Estimates from a network trained on simulations for possibly hypothetical materials:

According to ML-DFT (r2SCAN), M'-GdO4Ta has an ε(0) of 16.4.

According to ML-hybrid DFT (HSE06), C_P in Ge2Hg2P3Sb [#5] (remark: further charges may be stable) has an acceptor ionization energy (0/-) of 0.02 eV.